# Neural-network predictions

- SrY3Mg8Mn4Zn16 [P3m1]: ML-r2SCAN meta-GGA real part of the relative permittivity at 633 nm -9